## K2CuAs [Cmcm], Cu interstitial migration, ion charge: 1, path: the easiest
ML-HSE06 on a learned potential's paths results
migration barrier: 0.35 eV

## Ba2GeSb4S10 [P42/mbc], Sn replacing Sb
ML-r2SCAN+rVV10 with HSE06 band edges results
remark: further charges may be stable
charge-state transition level (0/-1) referenced to the VBM: 0.47 eV

## hexagonal NbN (10-10)/fluorite ThO2 (111) interface
ML-r2SCAN+rVV10 results
remark: this method failed a lab check
ideal work of separation (W_sep): 1.11 J/m2

## β-AlGaO3/β-Ga2O3 heterostructure (substrate: β-Al0.25Ga1.75O3(001))
an ML model of a dielectric-dependent hybrid with spin–orbit coupling results
remark: this method failed a lab check
conduction band offset Ec(β-Ga2O3) − Ec(β-AlGaO3): -0.93 eV

## In0.375Ga0.625As0.75P0.25/InGaP (In content 62.5%) heterostructure (substrate: Ge(110))
ML-HSE06 with spin–orbit coupling results
remark: this method failed a lab check
conduction band offset Ec(In0.625Ga0.375P) − Ec(In0.375Ga0.625As0.75P0.25): 0.19 eV

## eulytite-type Bi4Ge3O12 (100)/rhombohedral NaInS2 (10-14) heterojunction
ML-r2SCAN+rVV10 with HSE06 band edges results
valence band offset Ev(Bi4Ge3O12) − Ev(NaInS2): -1.07 eV

## GdSi–4H-SiC (0001) interface
ML-r2SCAN with HSE06 band edges results
remark: this method failed a lab check; 4f levels left out
ΦBn: 0.98 eV

## cubic Sr3SnO (110)/orthorhombic CsCuO (010) interface, coincidence cell 4
ML-r2SCAN+rVV10 results
remark: this method failed a lab check
ideal work of separation (W_sep): 0.67 J/m2

## Nd6TiMn2Fe2O18 [P42/mnm]
ML-r²SCAN results
shear modulus: 89 GPa

## WB–ZnO (000-1) interface
ML-r2SCAN with HSE06 band edges results
remark: this method failed a lab check
ΦBn: -0.19 eV

## Al2TiO5 [Pnnm]
ML-r²SCAN results
formation energy from the elements: -3.27 eV per atom

## Ir (110)–BiOCl monolayer interface
ML-r2SCAN+rVV10 results
work of separation without relaxation: 0.78 J/m2

## Na9Al2In5CuF33 [P21/c]
ML-GW (G₀W₀@HSE06) results
estimated energy gap: 6.54 eV

## NaAgO [I4/mmm]
ML-r2SCAN, quasi-harmonic to first order results
direction-averaged linear expansion coefficient αL(300 K) computed with the r2SCAN functional: 16.0 ppm/K

## Li3Cr2(AsO4)3 [Ia-3d], at T = 300 K
ML-r2SCAN+U results
lattice thermal conductivity without isotope scattering: 3.8 W/mK

## LaS–c-BN (001) interface
ML-r²SCAN results
interfacial energy γ: 3.71 J/m2

## glassy Te-Sb-Ga (36 at.% Sb and 7 at.% Ga, balance Te)
ML-r2SCAN+rVV10 results
remark: a learned potential made the glass
Young's modulus: 21.4 GPa

## Tl (0001)–Nb2O5 (111) interface
ML-r2SCAN+rVV10 with HSE06 band edges results
ΦBn: 0.50 eV

## LaSe2 [Pnma], As replacing Se, in the growth environment that most promotes this defect
ML-r2SCAN with HSE06 band edges results
remark: further charges may be stable
defect formation energy E^f for a mid-gap Fermi level: 0.48 eV

## YAlSe3 [C2/m]
ML-r2SCAN+rVV10 results
CBM effective mass: 0.54 m_0

## I4/mcm Mo5Si3(110) on Fm-3m MgO(100)
ML-r2SCAN+rVV10 with HSE06 band edges results
remark: this method failed a lab check
ΦBn: 3.10 eV

## Dy3CuGeSe7 [P63], Cd replacing Cu, in the growth environment that most promotes this defect
ML-r2SCAN with HSE06 band edges results
remark: further charges may be stable
defect formation energy E^f for a mid-gap Fermi level: 0.84 eV

## SrTi0.75Ge0.25O3/AgTaO3 on BaSn0.5Ti0.5O3(001)
an ML model of a dielectric-dependent hybrid with spin–orbit coupling results
remark: this method failed a lab check
valence band offset Ev(SrTi0.75Ge0.25O3) − Ev(AgTaO3): -0.23 eV

## Na2CaPaS4 [P2/m], (10-1)-oriented surface, from the bulk band edges
ML-r2SCAN+rVV10 results
E_vac − E_VBM: 3.49 eV